Machine-learning estimates, not calculations

{"compound": "SiC", "space_group": "P63mc", "system": "vacancy-assisted Zr on C sites (with V_C) carrying total charge +1, 4H", "method": "ML-estimated r2SCAN", "energy barrier for diffusion (excluding formation) [eV]": 4.55}
{"compound": "monoclinic HfO2", "space_group": "P21/c", "system": "complex of W on the Hf site and W in place of one Hf atom", "method": "ML-estimated HSE06", "binding energy at E_F = the conduction band's bottom [eV]": -0.29}